# Values estimated by a neural network for real and hypothetical materials (not simulated directly)

Crystal & Symmetry & Case & Theory & Result \\
\hline
Cu$_{5}$Ga$_{3}$Ge$_{3}$O$_{17}$Si & P2$_{1}$/m & at 300 K & ML-r²SCAN+U & isotopically pure lattice thermal conductivity 3.9 W/(m K) \\
AlSe$_{3}$V & P$\bar{3}$1m & - & ML-r²SCAN+D4 & mean lattice thermal conductivity with one isotope of each element at 300 K by the Boltzmann equation in r2SCAN 6.5 W/(m K) \\
BrClHgO$_{2}$Pb$_{2}$ & Cm & at 300 K & ML-r²SCAN+rVV10 & isotopically pure lattice thermal conductivity 1.03 W/(m K) \\
B$_{2}$Cu$_{6}$HgN$_{24}$ & I4mm & temperature: 300 & ML-r²SCAN+rVV10 & mean lattice thermal conductivity with one isotope of each element at 300 K by the Boltzmann equation in r2SCAN 1.03 W/(m K) \\
In$_{2}$Pt$_{2}$S$_{3}$Se$_{7}$SnZn$_{2}$ & C2 & - & ML-r²SCAN+rVV10 & mean lattice thermal conductivity with one isotope of each element at 300 K by the Boltzmann equation in r2SCAN 2.40 W/(m K) \\
Ga$_{2}$GeSe & I$\bar{4}$2d & - & ML-r2SCAN & mean lattice thermal conductivity with one isotope of each element at 300 K by the Boltzmann equation in r2SCAN 9.8 W/(m K) \\
Al$_{2}$CaH$_{4}$O$_{11}$Pb$_{2}$Ru & P$\bar{1}$ & at 300 K & ML-r2SCAN & isotopically pure lattice thermal conductivity 2.54 W/(m K) \\
AsFrLi$_{2}$ & Pmmn & at 300 K & ML-r²SCAN+rVV10 & isotopically pure lattice thermal conductivity 1.83 W/(m K) \\
AsFrK$_{2}$ & P6$_{3}$cm & temperature: 300 & ML-r2SCAN & mean lattice thermal conductivity with one isotope of each element at 300 K by the Boltzmann equation in r2SCAN 0.47 W/(m K) \\
Os4Ga2Al2Ge3 & P-4c2 & temperature: 300 & ML-r2SCAN & mean lattice thermal conductivity with one isotope of each element at 300 K by the Boltzmann equation in r2SCAN 2.63 W/(m K) \\
Mg$_{4}$Nb$_{3}$O$_{15}$TeV & P$\bar{3}$1c & at 300 K & ML-r2SCAN & isotopically pure lattice thermal conductivity 4.0 W/(m K) \\
Ce$_{3}$Na$_{4}$S$_{10}$SiY & P$\bar{1}$ & - & ML-r²SCAN+rVV10 & mean lattice thermal conductivity with one isotope of each element at 300 K by the Boltzmann equation in r2SCAN 1.21 W/(m K) \\
AsAuBa$_{2}$ & Fm$\bar{3}$m & temperature: 300 & ML-r2SCAN & mean lattice thermal conductivity with one isotope of each element at 300 K by the Boltzmann equation in r2SCAN 1.01 W/(m K) \\
F$_{6}$SnSr & C2 & at 300 K & ML-r2SCAN & isotopically pure lattice thermal conductivity 1.00 W/(m K) \\
Ag$_{2}$CsKTe$_{2}$ & P4$_{3}$22 & temperature: 300 & ML-r²SCAN+rVV10 & mean lattice thermal conductivity with one isotope of each element at 300 K by the Boltzmann equation in r2SCAN 0.43 W/(m K) \\
P$_{8}$Si$_{9}$Sn$_{3}$Zn$_{4}$ & I$\bar{4}$m2 & at 300 K & ML-r2SCAN & isotopically pure lattice thermal conductivity 14.7 W/(m K) \\